Predictions of a model fitted to DFT (not first-principles results)

With ML-DFT (r2SCAN), we obtain for Hf9Ni3Y in C2/m a plasma frequency ω_p of 2.19 eV. Calculations on Fm-3m NdS(100) on Fm-3m MgS(100) with ML-r2SCAN+rVV10 with HSE06 band edges (remark: this method failed a lab check; 4f levels left out) yield a Schottky barrier height for electrons of 0.45 eV. With ML-r2SCAN+rVV10 with HSE06 band edges, we obtain for a Ti4O5(101)/MoSe2(0001) Schottky contact (remark: this method failed a lab check) a Schottky barrier height for electrons of 0.56 eV. With ML-r2SCAN+U, we obtain for Cl6In6NdO12Y3 in Pm a heat of formation of -2.50 eV/atom. Calculations on the (0001) surface of Na3In6N7 in R-3m with ML-DFT (r2SCAN) yield a valence band maximum below the vacuum level of 2.33 eV. With an ML model of a dielectric-dependent hybrid + spin-orbit coupling, we obtain for the junction between β-Ga1.75In0.25O3 and β-AlGaO3 on β-AlGaO3(−201) (remark: this method failed a lab check) a VBO (β-In0.25Ga1.75O3 relative to β-AlGaO3) of 0.41 eV. With an ML model of a learned potential, we obtain for amorphous Sb81Sr19 oxide a mass density of 4.47 g cm⁻³. With ML-r2SCAN+U+rVV10, we obtain for Ta9VO25 in I-4 an effective hole mass of 5.8 m0. With ML-DD-RSH-CAM with spin-orbit coupling, we obtain for F6In3Sc in Fmmm an estimated bandgap of 2.63 eV. With ML-DFT (r2SCAN), we obtain for BHf2Ni2Rh4 in I4/mmm a G of 96 GPa. With ML-DFT (r2SCAN), we obtain for a (101)-oriented surface of Fe3Gd2NpO12Ti in Pnma a valence band maximum below the vacuum level of 5.15 eV. With ML-r2SCAN+D3, we obtain for amorphous arsenic-tellurium-sulfur (10 at.% As, 69 at.% Te and 21 at.% S) (remark: a learned potential made the glass) an estimated electronic band gap ignoring tail states of 0.96 eV. With ML-DFT (r2SCAN), we obtain for the Se impurity in Ni at T = 500 K a grain boundary segregation free energy of -0.93 eV. Calculations on Cd2MgSe3 in P3m1 with ML-DFT (r2SCAN) yield an effective hole mass of 1.01 m0. With ML-r2SCAN+rVV10, we obtain for cubic TaN(100) on top of BaTe(100) (remark: this method failed a lab check) an ideal work of separation (W_sep) of 0.77 J m-2. With ML-DFT (r2SCAN), we obtain for Br4Gd3NpO4 in P4mm an electron band mass of 6.1 m0.